Machine-learning estimates, not calculations

{"compound": "Cmcm NbB(001) on R3c BiFeO3(11-20)", "method": "surrogate r²SCAN+rVV10", "remark": "this method failed a lab check: work of separation", "ideal work of separation [J m-2]": 2.98}
{"compound": "F-43m InSb(110) on Ibam Ba2ZnAs2(010)", "method": "surrogate r²SCAN+rVV10", "ideal work of separation [J m-2]": 0.48}
{"compound": "cubic Pt(100)/cubic Nb3Ge(110) interface", "method": "surrogate r²SCAN+rVV10", "ideal work of separation [J m-2]": 6.09}
{"compound": "hexagonal CaP(10-10)/cubic Rb2S(110) interface", "method": "surrogate r²SCAN+rVV10", "ideal work of separation [J m-2]": 1.06}
{"compound": "orthorhombic FeAl3Si2(001)/cubic LiI(100) interface", "method": "surrogate r²SCAN+rVV10", "remark": "this method failed a lab check: work of separation", "ideal work of separation [J m-2]": 0.38}
{"compound": "cubic KF(100)/rhombohedral YI3(0001) interface", "method": "surrogate r²SCAN+rVV10", "ideal work of separation [J m-2]": 0.16}
{"compound": "cubic Mo(100)/cubic TaRuSb(100) interface", "method": "surrogate r²SCAN+rVV10", "remark": "this method failed a lab check: work of separation", "ideal work of separation [J m-2]": 3.53}
{"compound": "AgMg(110)/RhSi(001) (FeSi structure) stack", "method": "surrogate r²SCAN+rVV10", "remark": "this method has passed no lab check, and failed one on pairs that react", "ideal work of separation [J m-2]": 2.4}